Estimates, from a fitted model

# ML-estimated formation enthalpy [eV/atom]; ML-estimated volume per atom [Å³]
Y(BO2)3: -3.08 9.69
Sr4O5: -2.82 16.59
HfH2O: -1.65 8.71
BaH12I2O6: -1.18 13.39
Rh4C3: 0.08 11.03
Ti2Ir: -0.67 15.64
La8Ta7S22: -1.86 21.1
H3InN2: -0.12 10.84
KPrCl4: -2.58 28.0
LaGe3 [R-3m, #166]: -0.58 21.7
NbBi: -0.08 22.6
FeI3: -0.30 35.6
SrFe(SiO3)2: -2.95 11.96
Dy6Cu8Si14Ru3: -0.64 15.90
MnClO4: -0.75 14.89
RbNa2BrO: -1.63 23.1
Al(HS)3 [P21/c, #14]: -0.58 18.28
Ti2ZrO6: -3.43 10.95
InClO: -1.70 19.05
InSe0.43S0.57I: -0.65 33.4
Hg2SO5: -1.08 14.15
ordered Br0.5Cl0.5O: -0.06 20.5
Ce5Sb3: -1.06 31.0
Y5Nb2: -0.01 28.0